Rough figures, taken from calculations and perturbed at random.

Q: What is the approximate r²SCAN with hybrid band edges hole barrier for 4H-SiC with an a-Al0.7La0.3O1.5 overlayer (remark: a learned potential made the glass)? A: about 2.19 eV.
Result for monolayer GaTe on AuIn2(111) (remark: this method failed a lab check: a barrier's change between two contacts, against spectra), approximate r²SCAN+rVV10 with HSE06 band edges level, hole barrier: 1.38 eV.
If you need the hole barrier for Pnnm CuSe2(101) on I41/amd HfSiO4(100) (remark: this method failed a lab check: a barrier's change between two metals on one substrate), approximate r²SCAN+rVV10 with HSE06 band edges gives 3.68 eV.
With exchange and correlation described by approximate r²SCAN+rVV10 with HSE06 band edges, the hole barrier for Lu(0001) on AgInTe2(110) (remark: this method failed a lab check: a barrier's change between two metals on one substrate) is about 0.91 eV.
The approximate r²SCAN+rVV10 with HSE06 band edges number for the hole barrier of Mo3Ge(100) on AuI(001) (remark: this method failed a lab check: a barrier's change between two metals on one substrate) is 0.7 eV.
According to approximate r²SCAN+rVV10 with HSE06 band edges, the hole barrier for SrPd5(0001) on Na3Sb(0001) (remark: this method failed a lab check: a barrier's change between two metals on one substrate) equals about 1.32 eV.
Estimated hole barrier for Pt2Te3(0001) on Ba2ZnBi2(110) (remark: this method failed a lab check: a barrier's change between two metals on one substrate) (approximate r²SCAN+rVV10 with HSE06 band edges): -0.01 eV.
The approximate r²SCAN with HSE06 band edges functional places the hole barrier for TiC on AlP(001) (remark: this method failed a lab check: a barrier's change between two contacts on one III–V crystal; this method failed a lab check: a barrier's change between two nitrides or other such compounds on Si or Ge) at about 2.0 eV.
The hole barrier for WP2(010) on triclinic HfZrO4(001) [baddeleyite (001)] (remark: this method failed a lab check: a barrier's change between two metals on one substrate), according to approximate r²SCAN+rVV10 with HSE06 band edges, is about 3.42 eV.
The hole barrier that approximate r²SCAN with HSE06 band edges assigns to the PtBi/4H-SiC(0001) interface (remark: this method failed its lab check) is about 1.33 eV.
Approximate r²SCAN+rVV10 with HSE06 band edges hole barrier for Ti2AlC(0001) on InAs(110) (remark: this method failed a lab check: a barrier's change between two metals on one substrate): 1.2 eV.
For the Be/6H-SiC(000-1) interface (remark: this method failed its lab check), we find the approximate r²SCAN with HSE06 band edges hole barrier to be about 0.8 eV.
For a system consisting of a-HfO2 covered by crystalline Ti, with 2 O/nm² at the interface (remark: a learned potential made the glass; doubtful), the approximate r²SCAN with HSE06 band edges hole barrier is about 3.93 eV.
With the approximate r²SCAN with HSE06 band edges functional, the hole barrier for the ZrNi2Ga/β-Ga2O3(100) interface (remark: this method failed its lab check) works out to about 3.92 eV.
What does approximate r²SCAN+rVV10 with HSE06 band edges give for the hole barrier of ErAs(100) on Bi2O2Se(103) (remark: this method failed a lab check: a barrier's change between two metals on one substrate; 4f levels left out)? 1.84 eV.
For the ScGa/AlGaN2(0001) interface (remark: this method failed its lab check), the hole barrier expected from approximate r²SCAN with HSE06 band edges is about 3.71 eV.
